Machine-learning estimates, not calculations

* ThNiSn(110) (F-43m) with a cobalt disilicide (110) (Fm-3m) overlayer: surrogate r²SCAN+rVV10 (remark: this method failed a lab check: work of separation) work of separation W_sep 2.82 J m-2
* Pm-3m Ti3AlN(110) on Pnma Pt2Ge3(100): surrogate r²SCAN+rVV10 work of separation W_sep 4.55 J m-2
* YIr2(111) (Fd-3m) with a cobalt(0001) (P63/mmc) overlayer: surrogate r²SCAN+rVV10 work of separation W_sep 3.31 J m-2
* calcium fluoride (110) (Fm-3m) with a sodium octafluoroprotactinate(V) (110) (I4/mmm) overlayer: surrogate r²SCAN+rVV10 work of separation W_sep 0.56 J m-2
* P-6m2 NbN(10-11) on P63/mmc Ti2AlN(0001): surrogate r²SCAN+rVV10 work of separation W_sep 3.96 J m-2
* beryllium oxide (10-10) (P63mc) with a gold(I) iodide (001) (P42/ncm) overlayer: surrogate r²SCAN+rVV10 work of separation W_sep 0.29 J m-2
* zirconium ditelluride (0001) (P-3m1) with a titanium disilicide (010) (Cmcm) overlayer: surrogate r²SCAN+rVV10 work of separation W_sep 1.34 J m-2
* BaCu2O2(001) (I41/amd) with a zinc germanium arsenide (100) (I-42d) overlayer: surrogate r²SCAN+rVV10 work of separation W_sep 1.46 J m-2
* AuSn(0001) (P63/mmc) with a LaPt2(111) (Fd-3m) overlayer: surrogate r²SCAN+rVV10 work of separation W_sep 2.92 J m-2
* Ca4As2O(001) (I4/mmm) with a CuAu(110) (P4/mmm) overlayer: surrogate r²SCAN+rVV10 (remark: this method failed a lab check: work of separation) work of separation W_sep 1.34 J m-2
* rubidium auride (110) (Pm-3m) with a palladium monotelluride (0001) (P63/mmc) overlayer: surrogate r²SCAN+rVV10 (remark: this method failed a lab check: work of separation) work of separation W_sep 0.89 J m-2
* molybdenum dioxide (101) (P42/mnm) with a HoRh(110) (Pm-3m) overlayer: surrogate r²SCAN+rVV10 work of separation W_sep 3 J m-2
* TiPtGe(100) (F-43m) with a calcium selenide (100) (Fm-3m) overlayer: surrogate r²SCAN+rVV10 work of separation W_sep 1.5 J m-2
* CaMg2As2(10-11) (P-3m1) with a platinum digermanide (010) (Pnnm) overlayer: surrogate r²SCAN+rVV10 (remark: this method failed a lab check: work of separation) work of separation W_sep 0.91 J m-2
* yttrium phosphide (100) (Fm-3m) with a dititanium nitride (210) (P42/mnm) overlayer: surrogate r²SCAN+rVV10 work of separation W_sep 2.17 J m-2
* film of yttrium(0001) on tin dioxide (110) (rutile type): surrogate r²SCAN+rVV10 (remark: this method failed a lab check: a work of adhesion's change between two substrates) work of separation W_sep 5.73 J m-2
* LiZn(110) (Fd-3m) with an iridium monosilicide (101) (Pnma) overlayer: surrogate r²SCAN+rVV10 work of separation W_sep 2.62 J m-2
* TmIn3(100) (Pm-3m) with a CuMnAs(001) (P4/nmm) overlayer: surrogate r²SCAN+rVV10 work of separation W_sep 2.54 J m-2
* lithium phosphide (0001) (P63/mmc) with a zirconium trisulfide (001) (P21/m) overlayer: surrogate r²SCAN+rVV10 work of separation W_sep 0.45 J m-2
* indium phosphide (110) (F-43m) with a cobalt(0001) (P63/mmc) overlayer: surrogate r²SCAN+rVV10 (remark: this method failed a lab check: work of separation) work of separation W_sep 2.1 J m-2
* strontium selenide (100) (Fm-3m) with a titanium dioxide (100) (P42/mnm) overlayer: surrogate r²SCAN+rVV10 work of separation W_sep 0.7 J m-2
* ditantalum boride (101) (I4/mcm) with an antimony(0001) (R-3m) overlayer: surrogate r²SCAN+rVV10 work of separation W_sep 2.55 J m-2
* Y4C5(110) (Pbam) with a Hf3Ge2(100) (P4/mbm) overlayer: surrogate r²SCAN+rVV10 work of separation W_sep 3.29 J m-2
* P63/mmc Be(0001) on P4/nmm LaCuOSe(102): surrogate r²SCAN+rVV10 (remark: this method failed a lab check: work of separation) work of separation W_sep 1.16 J m-2
* potassium auride oxide (110) (Pm-3m) with a LaRh2(110) (Fd-3m) overlayer: surrogate r²SCAN+rVV10 (remark: this method failed a lab check: work of separation) work of separation W_sep 1.67 J m-2
* ruthenium ditelluride (100) (Pa-3) with a cadmium selenide (10-10) (P63mc) overlayer: surrogate r²SCAN+rVV10 work of separation W_sep 0.52 J m-2
* molybdenum ditelluride (0001) (P63/mmc) with a RbLaO2(0001) (R-3m) overlayer: surrogate r²SCAN+rVV10 work of separation W_sep 0.28 J m-2
* indium phosphide (100) (F-43m) with a terbium monotelluride (100) (Fm-3m) overlayer: surrogate r²SCAN+rVV10 (remark: this method failed a lab check: work of separation) work of separation W_sep 1.27 J m-2
* Pm-3m CsBr(110) on I41/amd YVO4(110): surrogate r²SCAN+rVV10 work of separation W_sep 0.41 J m-2
* yttrium disilicide (11-20) (P6/mmm) with a titanium aluminum carbide 312 (0001) (P63/mmc) overlayer: surrogate r²SCAN+rVV10 work of separation W_sep 3.13 J m-2
* dinickel germanide (001) (Pnma) with a HoTl(110) (Pm-3m) overlayer: surrogate r²SCAN+rVV10 work of separation W_sep 3.54 J m-2
* potassium selenide (110) (Fm-3m) with an osmium(10-10) (P63/mmc) overlayer: surrogate r²SCAN+rVV10 (remark: this method failed a lab check: work of separation) work of separation W_sep 1.17 J m-2